Values estimated by a neural network for possibly hypothetical materials.

Within ML-r2SCAN, As and Fe on each other's sites in Mn2Fe8As9 (P4/nmm) (charge: 0) is found to have a formation energy of a pair of neighbouring anti-site defects of 2.41 eV.
Within ML-r2SCAN, In and N on each other's sites in Li2ThSc3In2N7 (P-3m1) (charge: 0) is found to have a formation energy of a pair of neighbouring anti-site defects of 6.62 eV.
The interchange of one Si atom and one Zn atom in monoclinic ZnSiO3 (C2/c, No. 15) (charge: 0) was studied in ML-r2SCAN, where its formation energy of a pair of neighbouring anti-site defects equals 2.26 eV.
Within ML-r2SCAN, Co and Si on each other's sites in La2Co2Si (C2/c) (charge: 0) is found to have a formation energy of a pair of neighbouring anti-site defects of 1.35 eV.